Wherever a method is named below, the value is a machine-learned estimate of what it would give, not a calculation or measurement. Some random noise has been added.

ML-DFT-HSE06 predicts the binding energy for neutral defects (positive means attraction) for Au on Sc's site next to interstitial Ni in cubic Sc2O3 (Ia-3) to be 5.03 eV.
In ML-r2SCAN+rVV10, the impurity-modified work of separation associated with a film of Ag (111) on β-YF3-type YF3 (111) with Cl at 0.94 monolayer coverage at the interface (remark: this method failed a lab check: a work of adhesion's change between two substrates) is about 0.6 J/m^2.
Checked the ML-DFT-HSE06 association energy (neutral pair from neutral constituents, > 0 is attractive) for a nearest-neighbor H_Si–Ni_Si pair in Si and got 1.8 eV.
With exchange and correlation described by ML-DFT-HSE06, the pairing energy for neutral pair from neutral constituents (> 0 is attractive) for H on Si's site next to Sn on Ge's site in zinc-blende SiGe (F-43m, an ordered alloy) is about 1.17 eV.
The entry for one Ti atom in an interstitial position at the interface that Ge (110) forms with RhSi (FeSi type) (remark: an idealized interface) records the ML-DFT-r2SCAN segregation energy (energy change on moving the dopant from inside the semiconductor to its most stable interface site) as -2.81 eV.
If ML-DFT-r2SCAN is used for an interface between W and Si (111) containing a single C interstitial (remark: an idealized interface), the resulting interface segregation energy is -2.11 eV.
ML-DFT-r2SCAN puts the relaxed separation work for TiN (001) in contact with SiO2 (001) (α-cristobalite type) across an interface containing S at a dose of 1.3e15 cm^-2 (remark: not checked against measurements) at 0.62 J/m^2.
System: Sr on Al's site next to interstitial B in theta-Al2O3 (C2/m); functional: ML-DFT-HSE06; binding energy (positive if they attract) (between neutral defects): 6.5 eV.
The ML-DFT-r2SCAN prediction for the interface segregation energy (referenced to the dopant inside the semiconductor, negative if the best interface site attracts it) of one Pt atom in an interstitial position where amorphous Dy0.9Si0.1O1.55 meets SiGe (100) (remark: an idealized interface; a learned potential made the glass) is -1.0 eV.
If you need the E_bind for neutral defects (energy released on pairing) for a pair made of vanadium at an interstitial site and Zr at an interstitial site in Ge (germanium), ML-DFT-HSE06 gives 1.4 eV.
Applied to the Ta_i defect at the buried interface of ZrGe (FeB type)-covered Ge (110) (remark: an idealized interface), ML-DFT-r2SCAN gives the interfacial segregation energy as about -3.17 eV.
Question: For B in an interstitial position next to H in an interstitial position in zinc-blende Si0.5Ge0.5 (No. 216, alloy with ordered site occupancy), what is the binding energy (positive if they attract) (between neutral defects) in ML-DFT-HSE06? Answer: 2.6 eV.
The predicted interface segregation energy (lowest-energy interface site minus semiconductor bulk site) for interstitial Na at the interface of Si (111) with an overlayer of ScIr (remark: an idealized interface), using ML-DFT-r2SCAN, is -0.6 eV.
The ML-DFT-r2SCAN interfacial dopant segregation energy for B occupying one Si site at the junction of VN and Si (110) (remark: an idealized interface) is about -0.9 eV.
The entry for the Cu interstitial at the interface that Si (110) forms with Sr (remark: an idealized interface) records the ML-DFT-r2SCAN segregation energy (minimum dopant energy over interface sites minus its energy within the semiconductor) as -1.7 eV.
